# Properties predicted by machine learning for real and hypothetical materials

Q: What does ML-DFT (r2SCAN) give for Au3PSe4 in P-6m2, no. 187?
A: The electronic part of the relative permittivity at the r²SCAN level is 8.8.

Task: estimate the ML-DFT (r2SCAN) result for hexagonal SrAl2O4 in P6_3, no. 173.
Answer: high-frequency dielectric constant 2.76